CrTe (R$\bar{3}$c)
functional: ML-r2SCAN+rVV10
unscreened plasma frequency: 3.37 eV

MnRhSi (Pnma)
functional: ML-r2SCAN, from the Fermi surface
direction-averaged plasma frequency: 3.08 eV

Sc3MgGa2 (P4/mmm)
functional: ML-r2SCAN
unscreened plasma frequency: 2.97 eV

La$_{2}$CoBi$_{4}$ (P$\bar{4}$m2)
functional: ML-r2SCAN
unscreened plasma frequency: 3.56 eV

Bi3AuO (Cmcm)
functional: ML-r2SCAN
unscreened plasma frequency: 3.66 eV

NaLaYAl$_{7}$C$_{7}$ (P4mm)
functional: ML-r2SCAN
unscreened plasma frequency: 1.41 eV

Ta14AlZn24Sn7Mo2 (C2/m)
functional: ML-r2SCAN
unscreened plasma frequency: 2.47 eV

Y$_{2}$NiAgGa$_{2}$ (P3m1)
functional: ML-r2SCAN
unscreened plasma frequency: 3.99 eV

IrMg$_{2}$Zn$_{5}$ (I4/mmm)
functional: ML-r2SCAN
unscreened plasma frequency: 5.79 eV

TlZnGa2Pd2O8 (C2/m)
functional: ML-r2SCAN
ħω_p (r²SCAN): 1.57 eV

Pr$_{3}$As$_{2}$In (P4/mmm)
functional: ML-r2SCAN
unscreened plasma frequency: 3.11 eV

Sc2AgSb4 (P1)
functional: ML-r2SCAN+rVV10
unscreened plasma frequency: 3.36 eV

Sc$_{15}$Al$_{2}$Ga$_{3}$Ni$_{10}$ (P4/mmm)
functional: ML-r2SCAN
unscreened plasma frequency: 3.95 eV

Y3Mn4Ni4Ag3 (I4/mmm)
functional: ML-r2SCAN
unscreened plasma frequency: 2.71 eV

Co$_{2}$BC$_{2}$ (I4/mmm)
functional: ML-r2SCAN
unscreened plasma frequency: 4.29 eV

Na$_{4}$PtIn (P6$_{3}$/mmc)
functional: ML-r2SCAN
unscreened plasma frequency: 4.26 eV

Sc$_{4}$HfCN$_{4}$ (R$\bar{3}$m)
functional: ML-r2SCAN
unscreened plasma frequency: 2.14 eV

Hf$_{6}$Cr$_{7}$Fe$_{22}$Sb$_{28}$As$_{2}$ (F$\bar{4}$3m)
functional: ML-r2SCAN
unscreened plasma frequency: 1.28 eV

InGaSn$_{3}$ (P2$_{1}$/m)
functional: ML-r2SCAN
unscreened plasma frequency: 6.26 eV

Y4La2Cu (R-3m)
functional: ML-r2SCAN
unscreened plasma frequency: 2.23 eV

Ti2Au3H (P-3m1)
functional: ML-r2SCAN
unscreened plasma frequency: 2.83 eV

Zn$_{4}$Si (I4/m)
functional: ML-r2SCAN
unscreened plasma frequency: 9.85 eV

Tm$_{4}$RhPt (C2/c)
functional: ML-r2SCAN
unscreened plasma frequency: 2.22 eV

DyGaSn (Cmcm)
functional: ML-r2SCAN
ħω_p (r²SCAN): 4.89 eV